Formula; Space group; Functional; Atomization energy per atom [eV per atom]
Sr2BeH2F4; I-42m, #121; ML-r2SCAN+rVV10; 4.71
Zr2Ag2In; P4/mbm, #127; ML-r²SCAN; 4.02
Hg2NCl; P63/mmc; ML-r2SCAN+rVV10; 1.95
Ta3Ni2PtAu; Cmmm; ML-r²SCAN; 6.38
Ba4Cu2Si21; Ama2, #40; ML-r²SCAN; 4.44
YHf3B4C4; I4mm; ML-r2SCAN+rVV10; 7.53
Se10H22O4; P21/c, #14; ML-r2SCAN+rVV10; 2.97
Mg2Ti4Si6Te3As3; R3m, #160; ML-r²SCAN; 4.22